Estimated by a model fitted to DFT

{"formula": "3C-SiC", "case": "vacancy-assisted W on Si sites (with V_Si) in the +1 charge state", "xc": "ML-predicted HSE06", "rate-limiting migration barrier [eV]": 5.58}